Cr9Mn2Sb3S18O10 (No. 188) by ML-HSE -> predicted band gap 1.14 eV
Fm-3m ZrC(100) on Pmc21 InGaN2(010) [wurtzite (10-10)] by ML-r2SCAN+rVV10 with HSE06 band edges (remark: this method failed a lab check) -> n-type Schottky barrier height 0.13 eV
Ta4Ag3MoRuPt15 (Cmmm) by ML-r²SCAN -> heat of formation -0.51 eV atom⁻¹
W2Zr4N5 (No. 12), pair of W_Zr and Zr_W antisite defects, charge: 0 by ML-r²SCAN -> energy required to interchange two atoms on nearby lattice sites 1.87 eV
Ir2YGeSi (No. 129) by ML-r²SCAN -> shear modulus 63 GPa
zirconia (No. 62), (101) surface by ML-r²SCAN -> valence band maximum below the vacuum level 7.31 eV
Sn2GaCuP4 (No. 121) by ML-r2SCAN+rVV10 -> predicted band gap 0.48 eV
Mg2V4Cu2Si2Ag (No. 123) by ML-r²SCAN -> heat of formation -0.19 eV atom⁻¹
W6Ta2Sc5CuNa2O32 (No. 3) by ML-r²SCAN -> predicted band gap 1.03 eV
Se4AlZn (No. 216), (110) surface by ML-r²SCAN -> specific surface energy 0.11 J m⁻²
Cu4Sc3Si4 (No. 71), (121) surface by ML-RPBE -> RPBE adsorption energy of H -0.34 eV
Fm-3m La(100) on C2/c LiTa3O8(110) by ML-r2SCAN+rVV10 (remark: this method failed a lab check) -> work of separation per unit area 2.09 J m⁻²
Ti8ScO6 (No. 10), (11-3) surface by ML-r²SCAN -> specific surface energy 1.55 J m⁻²
Zr8GaCo7SiSn7 (No. 129), V_Co^{0}, Co-rich by ML-r²SCAN -> E_f 0.39 eV
AcB2O4Br (No. 2) by ML-r²SCAN -> heat of formation -2.95 eV atom⁻¹
PbCd12Zn3S16 (I-43m) by ML-r²SCAN -> B0 60 GPa